Rough figures, taken from calculations and perturbed at random

[approximate HSE06] rock-salt MgO, B at a Mg site next to Sc on the Mg site: transition level for 0/-1 relative to the VBM = 5.48 eV
[approximate HSE06] beta-Ga2O3, gallium vacancy (remark: the host may rearrange around v_Ga(-2); v_Ga can rearrange into a lower defect): -1/-2 charge-state transition energy above the VBM = 2.15 eV
[approximate HSE06] monoclinic HfO2, 1NN complex of Ta on the Hf sublattice with the Si_Hf substitutional defect: binding energy in the neutral charge state = 0.29 eV
[approximate HSE06] 4H-SiC, N in place of one C atom paired with a Si_C substitution (remark: at or just beyond a band edge in HSE06): energy of the +2/+1 transition above the valence band top = -0.21 eV